Estimates, from a fitted model

For each compound: ML-estimated band gap [eV]; ML-estimated average atomic volume [Å³/atom]; ML-estimated formation enthalpy [eV/atom]; ML-estimated highest optical phonon frequency [cm⁻¹]; ML-estimated Debye temperature [K]
CsBaCl3 = 7.68, 35.9, -2.7, 188, 170
Sr3Se3BrO8 = 4.32, 16.81, -2.1, 786, 280
Cu11As6O26 = 2.62, 11.79, -1.2, 918, 380
NaInTe2S0.9O5.1 = 3.15, 17.54, -1.4, 928, 230
Zn4Cu5Se3O18 = 2.65, 12.30, -1.1, 914, 360
Dy1.9La0.1O3 = 5.16, 15.26, -3.9, 606, 390
P3.8Nb0.2Se5O = 1.95, 25.5, -0.34, 839, 170
Na2Sn2Zn3S8 = 2.76, 23.9, -0.9, 388, 240
PrB2BrO4 = 5.36, 13.83, -2.9, 1430, 370
Ni0.97Mn0.03O = 3.70, 9.13, -1.3, 443, 590
Cu1.824Ba0.096O0.99N0.09 = 1.92, 13.45, -0.65, 724, 260
PbI0.6Cl1.4 = 3.42, 29.2, -1.1, 203, 130
ErBiNb2O8 = 3.46, 13.02, -2.8, 856, 370
CsTb3O5 = 4.56, 16.61, -3.5, 609, 320
P-421m Ba0.06Sr1.94MgSi2O7 = 7.01, 13.91, -3.4, 1006, 510
CaZn3O4 = 3.52, 12.87, -2.1, 592, 400